At the ML-r2SCAN+rVV10 with HSE06 band edges level, the Ti(0001)–1L GaS interface (remark: this method failed a lab check) shows a Schottky barrier to the conduction band of 1.72 eV.

At the ML-DFT (r2SCAN) level, Ba4GdIr3O12 (C2/m) shows a shear elastic modulus of 44.9 GPa.

According to ML-DFT (r2SCAN), Ca3AlP3 (Cmce) has a m_h* of 1.07 m_0.

According to ML-r2SCAN+rVV10 with HSE06 band edges, P2/c Lu2WO6(001) on P63/mmc CaIn2P2(10-10) has a band offset VBM(film) − VBM(substrate) of -4.57 eV.

According to ML-hybrid DFT (HSE06), Tl2HfI2Cl4 (C2/m) has a predicted VBM–CBM gap of 3.75 eV.

At the ML-DFT (r2SCAN) level, a largely disordered Al3Pt/a-ZrO2 stack, interfacial oxygen 2 nm⁻² (remark: a learned potential made the glass; this method failed a lab check) shows an effective work function (EWF) of 3.56 eV.

At the ML-DFT (r2SCAN) level, a solid solution of scandium in platinum at a temperature of 650 K shows a GB segregation free energy of -0.14 eV.

According to ML-DFT (r2SCAN), a FeHf/a-HfO2 stack, interfacial oxygen 2 nm⁻² (remark: a learned potential made the glass; this method failed a lab check) has an effective work function (EWF) of 3.69 eV.